Output of a DFT surrogate:

formula  functional  remark  Young's modulus [GPa]
amorphous Ge39Si18As43  ML-r2SCAN+rVV10  a learned potential made the glass  61
amorphous Ge0.65K0.35O1.264N0.14  ML-r2SCAN+rVV10  a learned potential made the glass  41.2
Mo72Si28 glass (mass density 2.924 g cm⁻³)  ML-r2SCAN+rVV10  a learned potential made the glass  273
amorphous 57TiO2–43PbO (mol%)  ML-r2SCAN+rVV10  a learned potential made the glass  59